LiPbSb3O9 (space group P-1)
functional: ML-hybrid DFT (HSE06)
electronic contribution to the dielectric constant: 3.95